Crystal, Symmetry, Functional, Result
YTh2GeTa, I4mm, ML-r²SCAN, interband contribution to ε_2 at 1.25 eV 34.9
Al0.75Ga0.25N/In0.1875Ga0.8125N on ZnO(10−10), -, ML-HSE06 + spin-orbit coupling, estimated band gap E_g of In0.1875Ga0.8125N 2.50 eV